Machine-learning estimates, not calculations

{"compound": "cubic C (carbon)", "space_group": "Fd-3m", "system": "Sb hopping between interstitial positions, diamond-cubic, q=-1", "method": "ML-predicted HSE06 hybrid DFT", "migration barrier [eV]": 5.87}
{"compound": "cubic GaP (gallium monophosphide)", "space_group": "F-43m", "system": "migration of the As_P–V_P pair, zinc-blende, q=+3", "method": "surrogate r2SCAN meta-GGA", "migration barrier [eV]": 2.32}
{"compound": "hexagonal SiC (carborundum)", "space_group": "P6_3mc", "system": "N hopping between interstitial positions, 4H, q=+1", "method": "ML-HSE06 hybrid DFT", "migration barrier [eV]": 2.65}
{"compound": "Ge", "space_group": "Fd-3m", "system": "Cr migration by the vacancy mechanism, diamond-cubic, on Ge's site, paired with a vacancy of Ge, charge +3", "method": "ML-estimated r2SCAN meta-GGA", "migration barrier [eV]": 1.49}